README: all listed values are machine-learned estimates of what the stated method would give and should not be cited as calculations or measurements. Some random noise has been added.

The short answer is that the ML-estimated DFT-HSE06 trap binding energy (last interstitial only, all species neutral, positive if trapped) for the defect in diamond-cubic germanium made by adding an extra Cu atom between lattice sites to the vacancy-dopant cluster SnV is 2.8 eV.
ML-estimated DFT-HSE06 | the Bi-Ag pair (Bi_Si–Ag_i) in zinc-blende Si0.5Ge0.5 (long-range-ordered alloy) | binding energy E_b (neutral defects, isolated defects minus complex) | -0.1 eV
With exchange and correlation described by ML-estimated DFT-HSE06, the interstitial trapping energy (energy before capture minus energy after, neutral charge states throughout) for the defect in diamond-cubic Ge (Fd-3m) made by adding interstitial W to a single B3V defect is 4.9 eV.
The total vacancy-dopant binding energy obtained with ML-estimated DFT-HSE06 for the ZnS3V complex in germanium (Ge) (remark: all defects neutral) is about 7.5 eV.
Within the ML-estimated DFT-HSE06 approximation, the overall cluster binding energy (all species neutral, positive when more stable than the fully separated parts) for a vacancy decorated with three Bi and one Sb on adjacent substitutional sites in silicon-I takes the value about 6.8 eV.
For a system consisting of Ti on Ge's site next to interstitial Ti in diamond-cubic Ge (Fd-3m), the ML-estimated DFT-HSE06 association energy (neutral pair from neutral constituents, energy cost of separating the pair) is 1.2 eV.
For a system consisting of the (As<sub>Ge</sub> + Cu<sub>i</sub>) complex in zinc-blende SiGe (F-43m, no. 216, ordered alloy), the ML-estimated DFT-HSE06 binding energy of the complex (neutral pair from neutral constituents, energy cost of separating the pair) is 0.27 eV.
For the vacancy-centred Zn4V cluster in Si-I, we find the ML-estimated DFT-HSE06 total binding energy (energy released on assembling the neutral cluster from isolated neutral defects) to be 6.7 eV.
ML-estimated DFT-HSE06 puts the binding energy for neutral defects (> 0 is attractive) for a pair made of a Ru interstitial and a substitutional Na impurity at the Si site in zinc-blende SiGe (chemically ordered alloy) at 2.39 eV.
With the ML-estimated DFT-HSE06 functional, the association energy (neutral pair from neutral constituents, positive = bound) for N_Ge–O_i in Ge works out to about 1.4 eV.
The short answer is that the ML-estimated DFT-HSE06 interstitial binding energy (relative to the existing neutral cluster and a distant neutral interstitial, positive if bound) for silicon (Si) containing an extra Ag atom between lattice sites attached to the Mg2V complex is about 2.7 eV.
With exchange and correlation described by ML-estimated DFT-HSE06, the interstitial-to-cluster binding energy for the As4V complex in germanium after capturing the Zn_i defect (remark: all defects neutral) is about 3.5 eV.
What does ML-estimated DFT-HSE06 give for the incremental binding energy (separate cluster and interstitial minus the combined complex, all neutral) of the defect in diamond-cubic germanium (Fd-3m, cubic) made by adding the Cu_i defect to the NV cluster? about 3.3 eV.
Next is Sc on Ge's site next to interstitial Nb in zinc-blende SiGe (F-43m, an ordered alloy), where ML-estimated DFT-HSE06 puts the binding energy (positive if they attract) (between neutral defects) at 1.95 eV.
If ML-estimated DFT-HSE06 is used for diamond-cubic Ge (Fd-3m) containing an extra S atom between lattice sites attached to the Te4V cluster, the resulting interstitial detachment energy (cost of moving the added interstitial far from the cluster, all species neutral) is 0.9 eV.
Property: binding energy E_b (energy cost of separating the pair) for neutral defects; system: the Ag-Nb pair (Ag_i–Nb_Ge) in zinc-blende Si0.5Ge0.5 (alloy in an ordered configuration); ML-estimated DFT-HSE06 value: about 2.3 eV.
Estimated binding energy (positive means attraction) for neutral pair from neutral constituents for Br on Ge's site next to Se on Ge's site in diamond-cubic Ge (Fd-3m) (ML-estimated DFT-HSE06): 2.12 eV.
This section concerns an interstitial Ni atom attached to a cluster of three N substituted next to a vacancy in silicon-I, whose attachment energy (one extra neutral interstitial joining a neutral cluster, positive if bound) in ML-estimated DFT-HSE06 is 1.6 eV.
